Estimates, from a fitted model

Columns: ML-estimated band gap energy [eV]; ML-estimated compression modulus [GPa]
NbNa0.78Ag0.22Se2O7 = 3.1 38
Sc3Se0.6S3.4 = 1.8 74
Li2SrSnO0.2S3.8 = 3.1 41
Ba3Sb1.96Te0.04 = 0.9 30
BaAl2Se4 = 4.2 32
Sr3Bi(VO4)3 = 2.6 74
Cu0.05Ag0.95SbSe2 = 0.9 42
MgMoSe4 = 1.4 32
Ba2GdSmTe5 = 1.2 36
AgIn5Se7.2S0.8 = 1.3 36
Na2C2Br4 = 4.1 14
ZrSnO4 = 4.8 200
Cu2SiS2Se = 2.3 80
Na0.1Tl2.9VS4 = 1.7 27
Bi1.22Sb0.78YO4Cl = 2.2 76
GaKSeS = 3.0 29
Cd0.1Mg0.9Se = 3.7 60
La0.995Pr0.005I3 = 3.3 24
Na2Cr0.98W0.02O4 = 2.6 41
Al4Co2O9 = 3.1 230
tellurium disulfide (Fm-3m, #225) = 1.7 19
Lu0.6Dy0.4VO4 = 3.6 140
K0.98Cs0.02ZnI3 = 3.8 12
Ga3.68Al0.32Cu2Te7 = 1.2 42